formula; space group; functional; result
Sr2HfTiO6(110); P4mm; ML-r2SCAN; r2SCAN E_ad(NH2) 0.49 eV
Pd5Be4Zn(001); P4/mmm; ML-r2SCAN; r2SCAN E_ad(CO) -0.76 eV
LuTiO3(110); Pm-3m; ML-RPBE; N adsorption energy (RPBE) -0.90 eV
ZrTa2N(001); P4/nmm; an ML model of the study of adsorption in HSE06+D4 (starting from r²SCAN's structures); H* adsorption energy ΔE_ads (hybrid DFT, HSE06+D4) 0.12 eV
ErYSe2(001); P4/mmm; ML-RPBE; RPBE-calculated adsorption energy E_ads for COOH -1.29 eV
Be2SnSiP4(100); I-4; an ML model of the study of adsorption in HSE06 (starting from r²SCAN's structures); HSE06-calculated sulfur adsorption energy ΔE_S -1.73 eV
PuPdSi3(101); I4mm; ML-r2SCAN; r2SCAN E_ad(H2O) -0.79 eV
LiIn3As2Se2(001); P-4m2; an ML model of the study of adsorption in HSE06 (starting from r²SCAN+rVV10's structures); HSE06-calculated oxygen adsorption energy ΔE_O 1.99 eV